A fitted model's guesses

Pnma TiSi(110) on Pnma GeSe(100) by ML-r²SCAN+rVV10 (remark: this method failed a lab check) => interfacial work of separation 1.22 J m⁻²
P6$_{3}$/mmc AuSn(10-10) on top of Fm-3m ThO$_{2}$(111) by ML-r²SCAN+rVV10 (remark: this method failed a lab check) => interfacial work of separation 0.54 J m⁻²
F-43m BeTe(100) on Pmc21 AlGaN2(010) [wurtzite (10-10)] by ML-r²SCAN+rVV10 (remark: this method failed a lab check) => interfacial work of separation 1.79 J m⁻²
Cmc2$_{1}$ Mg$_{2}$PN$_{3}$(100) on top of I-42d CdSnAs$_{2}$(100) by ML-r²SCAN+rVV10 (remark: this method failed a lab check) => interfacial work of separation 0.69 J m⁻²